Y11Sn10 (I4/mmm) was studied in ML-r2SCAN, where its shear modulus of elasticity equals 37.1 GPa.